These calculated values have been blurred a little, so none is exact.

Q: What is the approximate r²SCAN+rVV10 with HSE06 band edges VBO (film relative to the substrate) for cubic CrN(100) on a zircon-type TaBO4(100) substrate? A: 2.5 eV.
The approximate r²SCAN+rVV10 with HSE06 band edges data give the VBO (film relative to the substrate) for Fd-3m CoAl2O4(100) on P4mm BaTiO3(100) as about -0.35 eV.
The predicted VBO (film relative to the substrate) for Fm-3m PbS(100) on Pm-3m SrZrO3(100), using approximate r²SCAN+rVV10 with HSE06 band edges, is 1.5 eV.
For reference, the approximate r²SCAN+rVV10 with HSE06 band edges VBO (film relative to the substrate) for P63/mmc K3Sb(0001) on P63/mmc MoSe2(0001) is 0.8 eV.
Approximate r²SCAN+rVV10 with HSE06 band edges VBO (film relative to the substrate) for rhombohedral InSe(0001) on a zircon-type GdVO4(100) substrate (remark: 4f levels left out): 2.7 eV.
Approximate r²SCAN+rVV10 with HSE06 band edges | tetragonal Cu2HgSiTe4(001) on a spinel ZnRh2O4(100) substrate | VBO (film relative to the substrate) | about 0.81 eV
The short answer is that the approximate r²SCAN+rVV10 with HSE06 band edges VBO (film relative to the substrate) for antiperovskite K3AuO(110) on a fluorite CaF2(110) substrate is 3.71 eV.
Using approximate r²SCAN+rVV10 with HSE06 band edges, we find that the VBO (film relative to the substrate) for cubic Gd3Ga5O12(110) on a tetragonal Ba2ZnN2(110) substrate (remark: 4f levels left out) is about -2.15 eV.
If approximate r²SCAN+rVV10 with HSE06 band edges is used for F-43m InAs(110) on Cmcm Ta3N5(001), the resulting VBO (film relative to the substrate) is 0.98 eV.
The VBO (film relative to the substrate) for monoclinic Ga2O3(100) on an orthorhombic Li2PdO2(001) substrate, according to approximate r²SCAN+rVV10 with HSE06 band edges, is -1.1 eV.
In the case of cubic GaSb(100) on a defect chalcopyrite ZnAl2Te4(100) substrate, the VBO (film relative to the substrate) from approximate r²SCAN+rVV10 with HSE06 band edges is about 0.8 eV.
